Estimated by a model fitted to DFT

## YInO3(10-10)/InGaSb2(001) [zincblende (100)] junction
ML-predicted r2SCAN+rVV10 results
work of separation: 1.19 J/m²

## Ag(100)/HfRu(111) junction
ML-predicted r2SCAN+rVV10 results
work of separation: 2.76 J/m²

## ZrSiSe(001)/KF(100) junction
ML-predicted r2SCAN+rVV10 results
remark: this method failed a lab check: work of separation
work of separation: 0.28 J/m²

## BaSb2O6(10-12)/Cu2ZnGeS4(001) junction
ML-predicted r2SCAN+rVV10 results
work of separation: 0.87 J/m²

## Mg(0001)/hexagonal CdS(0001)A junction
ML-predicted r2SCAN+rVV10 results
remark: this method failed a lab check: work of separation
work of separation: 1.27 J/m²

## hexagonal YSi2(10-11)/Ga2AsP(112) [zincblende (110)] junction
ML-predicted r2SCAN+rVV10 results
remark: this method failed a lab check: work of separation
work of separation: 1.01 J/m²

## Nb(110) on LiNbO3(11−20) (lithium niobate structure)
ML-predicted r2SCAN+rVV10 results
remark: this method failed a lab check: a work of adhesion's change between two substrates
work of separation: 2.47 J/m²

## Tm(0001)/NiSi(111) junction
ML-predicted r2SCAN+rVV10 results
work of separation: 3.98 J/m²

## BaAg5(0001)/Pd(111) junction
ML-predicted r2SCAN+rVV10 results
work of separation: 3 J/m²

## Pm-3n Nb3Sn(110) on Fm-3m HfB12(110)
ML-predicted r2SCAN+rVV10 results
work of separation: 5.89 J/m²

## RbLaSe2(10-14)/Li2ZrF6(10-10) junction
ML-predicted r2SCAN+rVV10 results
work of separation: 0.52 J/m²

## Ir(111)/Ru7B3(0001) junction
ML-predicted r2SCAN+rVV10 results
work of separation: 5.25 J/m²

## FeCo(110)/K2SnCl6(110) junction
ML-predicted r2SCAN+rVV10 results
remark: this method failed a lab check: work of separation
work of separation: 0.8 J/m²

## tetragonal YSi2(001)/HfMo2(100) junction
ML-predicted r2SCAN+rVV10 results
work of separation: 4.61 J/m²

## Ir(110)/LaMg3(110) junction
ML-predicted r2SCAN+rVV10 results
work of separation: 4.36 J/m²

## Ta3Al2C(100)/Rb2PtCl6(100) junction
ML-predicted r2SCAN+rVV10 results
remark: this method failed a lab check: work of separation
work of separation: 0.84 J/m²

## Pt3Ge(101)/Pt(111) junction
ML-predicted r2SCAN+rVV10 results
work of separation: 3.62 J/m²

## Be(10-10)/SnS(100) junction
ML-predicted r2SCAN+rVV10 results
remark: this method failed a lab check: work of separation
work of separation: 0.78 J/m²

## Nb2B3(111)/Ca(111) junction
ML-predicted r2SCAN+rVV10 results
work of separation: 2.28 J/m²

## AuSn(0001)/SrMg2As2(0001) junction
ML-predicted r2SCAN+rVV10 results
remark: this method failed a lab check: work of separation
work of separation: 1.87 J/m²

## P63/mmc Hf(0001) on I4/mmm NbPd3(101)
ML-predicted r2SCAN+rVV10 results
work of separation: 4.39 J/m²

## Ba2Nb5O9(001)/ZnIn2Te4(100) junction
ML-predicted r2SCAN+rVV10 results
remark: this method failed a lab check: work of separation
work of separation: 0.93 J/m²

## Ru(0001)/RbLuO2(0001) junction
ML-predicted r2SCAN+rVV10 results
remark: this method failed a lab check: work of separation
work of separation: 0.54 J/m²

## ScRh3(110)/Cu3TaSe4(110) junction
ML-predicted r2SCAN+rVV10 results
remark: this method failed a lab check: work of separation
work of separation: 2.15 J/m²

## PtSn2(110)/Ti3O(10-10) junction
ML-predicted r2SCAN+rVV10 results
work of separation: 2.69 J/m²

## Tm(10-10)/CaCl2(100) junction
ML-predicted r2SCAN+rVV10 results
remark: this method failed a lab check: work of separation
work of separation: 0.69 J/m²

## P4/mbm Nb3B2(100) on P4/mmm PdHg(101)
ML-predicted r2SCAN+rVV10 results
work of separation: 2.93 J/m²

## Ta2Si(101)/Mg(0001) junction
ML-predicted r2SCAN+rVV10 results
work of separation: 2.37 J/m²

## Pnma YCrO3(001) on F-43m ScPtSb(110)
ML-predicted r2SCAN+rVV10 results
work of separation: 1.8 J/m²

## ZrCoBi(110)/Si(110) junction
ML-predicted r2SCAN+rVV10 results
work of separation: 2.4 J/m²

## Hf5Si3(10-10)/CoGe2(201) junction
ML-predicted r2SCAN+rVV10 results
work of separation: 3.7 J/m²

## NbSb2(001)/ZrB2(10-11) junction
ML-predicted r2SCAN+rVV10 results
work of separation: 2.94 J/m²